Properties predicted by machine learning for known or invented materials (not calculations)

ZnAlSbS [R3m] | ML-G0W0 with spin-orbit coupling | estimated VBM–CBM gap 0.92 eV
P2N7H12Cl [P-1] | ML-evGW0 | estimated VBM–CBM gap 8.14 eV
CuInPoSe [I212121] | ML-HSE06 | estimated VBM–CBM gap 0.10 eV
Sr3(BO3)2 [R-3c] | ML-HSE06 | estimated VBM–CBM gap 6.15 eV